Estimates from a network trained on simulations for real and hypothetical materials (not simulated directly):

[ML-r2SCAN+rVV10] In4Ga4SbAsP6 (P-1): average electron effective mass = 0.098 m₀
[ML-r²SCAN] C₁₉H₁₇ClO (P2₁): average electron effective mass = 6.8 m₀
[ML-r2SCAN+U] Zn₂SrOTe₂ (R3m): average electron effective mass = 0.175 m₀
[ML-r²SCAN] YLa₃S₂F₈ (I4̄m2): average electron effective mass = 2.32 m₀
[ML-r²SCAN] HfH₂O (R3m): average electron effective mass = 0.65 m₀
[ML-r2SCAN+rVV10] Tm₂GeTe₄ (P4₁22): average electron effective mass = 0.38 m₀
[ML-r²SCAN] Ta₂CaN₄ (Cmcm): average electron effective mass = 0.55 m₀
[ML-r²SCAN] AlFeLa₃Te₇ (P6₃): average electron effective mass = 5.1 m₀
[ML-r²SCAN] BaBiS₂Br (C2/m): average electron effective mass = 0.51 m₀
[ML-r²SCAN] Ga₆Pb₄O₁₃ (I4̄3m): average electron effective mass = 0.69 m₀
[ML-r2SCAN+rVV10] Si₃₂H₂₈MnO₁₀ (P1̄): average electron effective mass = 3.2 m₀
[ML-r²SCAN] YScF₆ (R3̄): average electron effective mass = 5.2 m₀